These calculated values have been blurred a little, so none is exact

crystal  symmetry  system  functional  remark  result
h-BN  P63/mmc  Si on B's site next to a vacancy of N  approximate hybrid DFT (HSE06)  Si_B–v_N(0) has rearranged away from the named sites  transition level ε(0/−) measured from the VBM 4.06 eV
o-hafnium oxide  Pca2_1  nearest-neighbor La_Hf–Vac_O pair  approximate hybrid DFT (HSE06)  -  transition level ε(0/−) measured from the VBM 4.96 eV
wurtzite ZnO  P63mc  Sn on Zn's site  approximate hybrid DFT (HSE06)  -  transition level ε(2+/+) measured from the VBM 1.93 eV